Approximate values: calculated results with some random noise added.

Approximate r²SCAN upper-bound migration barrier for 3D percolation for interstitial Ga diffusion in SiC (P6_3mc, hexagonal, 4H, 1+ charge state): 2.7 eV.
Q: What is the approximate r²SCAN upper-bound migration barrier for 3D percolation for Hf migration by the interstitial mechanism in WSe2 (P63/mmc, bulk 2H, charge +2, unpaired electrons: 2) (remark: r2SCAN's barrier changed by -0.15 eV from the smaller supercell to the larger, so it may not be converged in the cell's size)? A: about 3.02 eV.
For the upper-bound migration barrier for 3D percolation for interstitial As diffusion in calcium fluoride CaF2 (Fm-3m, cubic, fluorite-type, 1- charge state), the approximate r²SCAN value is 0.26 eV.
For V_O-mediated Cl_O diffusion in zirconium oxide ZrO2 (P2_1/c, monoclinic, monoclinic, 3+ charge state), approximate r²SCAN gives the upper-bound migration barrier for 3D percolation as 1.6 eV.
This section concerns interstitial Pt diffusion in hafnium zirconium oxide HfZrO4 (Pc, monoclinic, ordered ferroelectric, neutral charge state), whose upper-bound migration barrier for 3D percolation in approximate r²SCAN is 2.15 eV.
For a system consisting of interstitial F diffusion in tin oxide SnO2 (P4_2/mnm, tetragonal, rutile, 1- charge state), the approximate r²SCAN upper-bound migration barrier for 3D percolation is about 1.30 eV.
For interstitial As diffusion in GeO2 (P4_2/mnm, tetragonal, rutile, 5+ charge state), we find the approximate r²SCAN upper bound on the migration barrier in the (0 0 1) plane to be about 2.32 eV.
What does approximate r²SCAN give for the upper-bound migration barrier for 3D percolation of interstitial Ca diffusion in titanium oxide TiO2 (P4_2/mnm, tetragonal, rutile, 2+ charge state) (remark: The test that the top is a first-order saddle didn't settle)? about 1.72 eV.
Result for interstitial Ta diffusion in yttrium fluoride YF3 (Pnma, orthorhombic, orthorhombic, 2+ charge state, unpaired electrons: 1), approximate r²SCAN level, upper-bound migration barrier for 3D percolation: about 1.55 eV.
Based on approximate r²SCAN, the upper-bound migration barrier for 3D percolation for interstitial O diffusion in Si3N4 (P6_3/m, hexagonal, β-phase, neutral charge state) is estimated at 1.5 eV.
For the upper-bound migration barrier for 3D percolation of interstitial P diffusion in aluminum oxide Al2O3 (C2/m, monoclinic, θ-phase, 5+ charge state) (remark: r2SCAN's barrier changed by +0.41 eV from the smaller supercell to the larger, so it may not be converged in the cell's size; In r2SCAN a form with the displaced host atom further from the guest, or the host further rearranged, lies up to 0.6 eV below the lowest compact form), approximate r²SCAN yields about 3.40 eV.
Here the upper bound on the migration barrier in the (0 1 0) plane for interstitial Cu diffusion in hafnium oxide HfO2 (Pca2_1, orthorhombic, polar orthorhombic, 2+ charge state, unpaired electrons: 1) is given by approximate r²SCAN as about 2.31 eV.
With the approximate r²SCAN functional, the upper-bound migration barrier for 3D percolation for Ag migration by the interstitial mechanism in SnO (P4/nmm, tetragonal, charge +1) works out to 2.22 eV.
Evaluating the upper-bound migration barrier for 3D percolation for Cl migration by the interstitial mechanism in HfSiO4 (I41/amd, zircon-type, charge +1) (remark: The lowest form's or the saddle's largest moves, in the smaller cell and then in HSE06, add up to over 0.8 Å, so HSE06's value is less sure) with approximate r²SCAN gives 0.29 eV.
